{"formula": "HfVAl6", "sg": "P4/mmm", "case": "(105) surface", "xc": "ML-RPBE", "adsorption energy of NH3 by RPBE [eV]": -0.8}
{"formula": "magnesium indate (MgIn₂O₄)", "sg": "No. 227", "case": "(100) surface", "xc": "ML-DFT-r2SCAN", "ionization energy [eV]": 5.9}
{"formula": "YGe on diamond(001)", "xc": "ML-DFT-r2SCAN", "interface energy [J/m²]": 3.6}
{"formula": "In0.4375Al0.5625As0.25Sb0.75/ZnS0.0625Te0.9375 on InAs(001)", "xc": "ML-HSE06 + SOC", "remark": "this method failed a lab check", "hole barrier from the first layer into the second [eV]": 0.5}
{"formula": "cubic SrTiO₃(110)/cubic NbRuSb(110) interface", "xc": "ML-r2SCAN+rVV10", "remark": "this method failed a lab check", "work of separation [J/m²]": 1.8}
{"formula": "Fm-3m TaC(100) on R-3m CuInO2(01-12)", "xc": "ML-r2SCAN+rVV10", "remark": "this method failed a lab check", "work of separation [J/m²]": 1.5}
{"formula": "a-ZrO₂ covered by largely disordered ScW", "xc": "ML-DFT-r2SCAN", "remark": "a learned potential made the glass; this method failed a lab check", "effective work function [eV]": 3.6}
{"formula": "carborundum (SiC)", "sg": "No. 186", "case": "Liᵢ defect", "xc": "an ML model of the study of a defect (r2SCAN, against HSE06's band edges)", "remark": "further charges may be stable", "defect's formation energy in mid-gap, under the growth that favours it [eV]": 1.4}
{"formula": "Pt(001) on ZrO2-ended BaZrO3(001) (cubic perovskite structure)", "xc": "ML-r2SCAN+rVV10 with HSE06 band edges", "electron barrier [eV]": 2.4}
{"formula": "K₂SrCaCl₆", "sg": "No. 62", "case": "(001) surface", "xc": "ML-r2SCAN+rVV10", "surface energy [J/m2]": 0.3}
{"formula": "Si/Ti-doped Al₂O₃ glass (11 cation % Si and 11 cation % Ti)", "xc": "ML-DFT-HSE06", "remark": "a learned potential made the glass", "predicted gap with tail states [eV]": 4.5}
{"formula": "face-centered cubic Al(110)/hexagonal Mg(0001) interface", "xc": "ML-r2SCAN+rVV10", "remark": "this method failed a lab check", "work of separation [J/m²]": 1.4}
{"formula": "Sr₃As₄Te₃", "sg": "No. 13", "case": "temperature: 300", "xc": "ML-r2SCAN+rVV10", "mean lattice thermal conductivity with one isotope of each element at 300 K by the Boltzmann equation in r2SCAN [W/(m K)]": 1.2}
{"formula": "La₂ZnF₈", "sg": "No. 14", "xc": "ML-DFT-r2SCAN", "predicted band gap [eV]": 6.4}
{"formula": "monolayer BiOBr on ZrTe2", "xc": "ML-r2SCAN+rVV10 with HSE06 band edges", "remark": "this method failed a lab check", "electron barrier [eV]": 0.1}
{"formula": "RbAgHfTe₃", "sg": "No. 11", "case": "(101) surface", "xc": "ML-r2SCAN+rVV10", "ionization energy [eV]": 3.6}
{"formula": "Ti₂BeN", "sg": "No. 166", "case": "Va_{Be}× defect, Be-rich", "xc": "ML-DFT-r2SCAN", "formation energy [eV]": 1.4}
{"formula": "Lu₂Zn₃H₆C₆O₉", "sg": "No. 4", "xc": "ML-DFT-r2SCAN", "electronic permittivity": 2.8}
{"formula": "TaAsS₄", "sg": "No. 33", "xc": "ML-r2SCANh", "static dielectric constant": 18}
{"formula": "barium digermanate (BaGe₂O₅)", "sg": "No. 64", "case": "F_{O} defect", "xc": "ML-DD-RSH-CAM", "remark": "further charges may be stable", "transition level above valence band (+1/0) [eV]": 5.4}
{"formula": "IrO₂(110)/SnSe₂ monolayer junction", "xc": "ML-r2SCAN+rVV10", "unrelaxed work of separation [J/m²]": 0.7}
{"formula": "film of Al(111) on CaZrO₃(001)", "xc": "ML-r2SCAN+rVV10 with HSE06 band edges", "electron barrier [eV]": 1.2}
{"formula": "UOCl₂", "sg": "No. 55", "xc": "ML-r2SCAN+U", "mean electron effective mass [m_e]": 10}
{"formula": "V on AlN(0001)", "xc": "ML-r2SCAN with HSE06 band edges", "remark": "this method failed a lab check", "electron barrier [eV]": 2.8}
{"formula": "palladium(II) selenite (PdSeO₃)", "sg": "No. 11", "case": "Oᵢ defect", "xc": "ML-DFT-HSE06", "remark": "further charges may be stable", "transition level above valence band (0/-1) [eV]": 1.2}
{"formula": "Fr₂K₃H₅", "sg": "No. 12", "xc": "ML-DFT-HSE06", "predicted band gap [eV]": 3.4}
{"formula": "Ba6Cu3Sn3PTe16", "sg": "R3c", "case": "temperature: 300", "xc": "ML-DFT-r2SCAN", "mean lattice thermal conductivity with one isotope of each element at 300 K by the Boltzmann equation in r2SCAN [W/(m K)]": 0.31}
{"formula": "Zn₂MnIn", "sg": "No. 225", "xc": "ML-r2SCAN, quasi-harmonic to first order", "mean linear thermal expansion at 300 K by r2SCAN [10⁻⁶/K]": 23}
{"formula": "amorphous As18Ge29S53", "xc": "an ML model of a learned potential", "density [g/cm³]": 3.2}
{"formula": "hexagonal BaNiO₃(112̄0)/tetragonal SrTiN₂(001) interface", "xc": "ML-r2SCAN+rVV10", "remark": "this method failed a lab check", "work of separation [J/m²]": 1.1}
{"formula": "CrMoO₄F", "sg": "No. 129", "xc": "ML-DFT-HSE06", "electronic permittivity": 3.6}
{"formula": "orthorhombic InBr(111)/tetragonal Ba₂CaWO₆(110)", "xc": "ML-r2SCAN+rVV10 with HSE06 band edges", "valence offset (film less substrate) [eV]": 3.0}